Machine-learning estimates, not calculations

## P4/mmm NbRu (110) covered by I4/mmm In (110)
estimated r2SCAN+rVV10 results
separation work: 2.8 J/m^2

## Pm-3m TbZn(110) on Pnma PdSi(111)
estimated r2SCAN+rVV10 results
separation work: 2.82 J/m^2

## C2/m BiSe2 (100) covered by Pm-3m FeNi3 (111)
estimated r2SCAN+rVV10 results
remark: this method failed a lab check: work of separation
separation work: 2.35 J/m^2

## Fm-3m Na2O (111) covered by P63/mmc Zr2InN (0001)
estimated r2SCAN+rVV10 results
remark: this method failed a lab check: work of separation
separation work: 0.58 J/m^2

## F-43m AlAs (111)A covered by Pnma ZrGe (001)
estimated r2SCAN+rVV10 results
remark: this method failed a lab check: work of separation
separation work: 1.49 J/m^2

## Fm-3m LiF (100) covered by Fm-3m SnF3 (100)
estimated r2SCAN+rVV10 results
separation work: 0.24 J/m^2

## Pmna PdP2O6 (010) covered by Fm-3m ThGe (100)
estimated r2SCAN+rVV10 results
remark: this method failed a lab check: work of separation
separation work: 1.4 J/m^2

## Pmc21 AlGaN2 (010) [wurtzite (10-10)] covered by Fm-3m NdTe (100)
estimated r2SCAN+rVV10 results
remark: this method failed a lab check: work of separation
separation work: 1.38 J/m^2

## R-3m NaRhO2 (10-14) covered by Fd-3m TiW (100) [bcc (100)]
estimated r2SCAN+rVV10 results
remark: this method failed a lab check: work of separation
separation work: 4.41 J/m^2

## I41/amd Sn(100) on P-3m1 SnS2(0001)
estimated r2SCAN+rVV10 results
remark: this method failed a lab check: work of separation
separation work: 0.45 J/m^2

## Fdd2 Y3Ge5(010) on P3221 SiO2(10-10)
estimated r2SCAN+rVV10 results
remark: this method failed a lab check: work of separation
separation work: 2.65 J/m^2

## R3m Sb2TeSe2(0001) on P-3m1 CaCd2P2(0001)
estimated r2SCAN+rVV10 results
separation work: 0.53 J/m^2

## Pmn21 Ag3AsS4(010) on F-43m AlP(111)B
estimated r2SCAN+rVV10 results
separation work: 1.59 J/m^2

## Pm-3m SrZrO3 (110) covered by Pm-3m ScPt3 (110)
estimated r2SCAN+rVV10 results
remark: this method failed a lab check: work of separation
separation work: 1.98 J/m^2

## Im-3m Ta(100) on P63/mmc Be(0001)
estimated r2SCAN+rVV10 results
separation work: 3.66 J/m^2

## I41/amd MoB(001) on Fm-3m PmPo(100)
estimated r2SCAN+rVV10 results
separation work: 2.14 J/m^2

## Cmcm Zr3AlN(001) on P63mc GaN(11-20)
estimated r2SCAN+rVV10 results
remark: this method failed a lab check: work of separation
separation work: 2.63 J/m^2

## R3m RbIO3 (11-20) covered by Fddd Sc2Se3 (001)
estimated r2SCAN+rVV10 results
separation work: 0.69 J/m^2

## I4/mcm TlInTe2 (100) covered by P63mc CdSe (10-10)
estimated r2SCAN+rVV10 results
separation work: 0.29 J/m^2

## Pm-3m HoMg (100) covered by I4/mcm Zr2Ni (110)
estimated r2SCAN+rVV10 results
separation work: 2.8 J/m^2

## P63/mmc Zr3Al3C5 (0001) covered by P63/mmc Be (0001)
estimated r2SCAN+rVV10 results
separation work: 2.63 J/m^2

## Cmcm TlI(010) on Pnma Ca2Sn(100)
estimated r2SCAN+rVV10 results
separation work: 0.77 J/m^2

## Cmcm CaSO4 (010) covered by Fm-3m Pb (100)
estimated r2SCAN+rVV10 results
remark: this method failed a lab check: work of separation
separation work: 0.27 J/m^2

## Pm-3m RbGeI3(100) on Fddd RuGa2(111)
estimated r2SCAN+rVV10 results
separation work: 0.74 J/m^2

## Pnma FeB (001) covered by P63/mmc Ti3AlC2 (0001)
estimated r2SCAN+rVV10 results
separation work: 4.94 J/m^2

## R-3m Ca2AsI (0001) covered by P63/mmc Ti2GaN (0001)
estimated r2SCAN+rVV10 results
remark: this method failed a lab check: work of separation
separation work: 0.89 J/m^2

## Pmn21 Cu2CdSiSe4(110) on P-3m1 SrZn2As2(10-11)
estimated r2SCAN+rVV10 results
separation work: 0.45 J/m^2

## Pnnm NiSb2 (110) covered by I4/mmm In (110)
estimated r2SCAN+rVV10 results
separation work: 1.68 J/m^2

## Pm-3m KMgF3 (100) covered by I4/mmm Gd2BiO2 (001)
estimated r2SCAN+rVV10 results
remark: this method failed a lab check: work of separation
separation work: 1.36 J/m^2

## P63/mcm Y5Ge3 (0001) covered by P-6m2 TaN (10-10)
estimated r2SCAN+rVV10 results
separation work: 1.93 J/m^2

## Im-3m Mo (110) covered by R-3 Pd20Te7 (11-20)
estimated r2SCAN+rVV10 results
separation work: 3.91 J/m^2

## R-3m MoB2(10-11) on R-3m KBiS2(11-20)
estimated r2SCAN+rVV10 results
remark: this method failed a lab check: work of separation
separation work: 1.72 J/m^2